Machine-learning estimates, not calculations

compound & functional & remark & separation work [J/m²] \\
\hline
Ba$_3$SnO(110) (Pm-3m) on a MnAs(10-10) (P6$_3$/mmc) substrate & ML-r2SCAN+rVV10 & - & 0.98 \\
PmPo(100) (Fm-3m) on a MnS(100) (Fm-3m) substrate & ML-r2SCAN+rVV10 & this method failed a lab check: work of separation & 0.91 \\
NbIr$_3$(100) (Pm-3m) on a Sb$_2$Se$_3$(100) (Pnma) substrate & ML-r2SCAN+rVV10 & this method failed a lab check: work of separation & 2.86 \\
MgPd(111) (Pm-3m) on a Lu(0001) (P6$_3$/mmc) substrate & ML-r2SCAN+rVV10 & - & 3.37 \\